## Mg2AgSb10TeMo in Cm, #8
ML-r²SCAN results
imaginary dielectric function ε2(633 nm): 27

## Y6Mg4Sc2Ta3Co9 in P-43m
ML-r²SCAN results
imaginary dielectric function ε2(633 nm): 24

## BaSrCuAs3 in Fmmm, #69
ML-r²SCAN results
imaginary dielectric function ε2(633 nm): 11

## LaCuScGe2 in I-4m2
ML-r²SCAN results
imaginary dielectric function ε2(633 nm): 18